A fitted model's guesses

We ran ML-HSE06 + SOC on Zn0.6875Cd0.3125Se/GaAs on GaAs(110) (remark: this method failed a lab check) and found that its barrier height for holes going from Zn₀.₆₈₇₅Cd₀.₃₁₂₅Se to GaAs is -0.78 eV.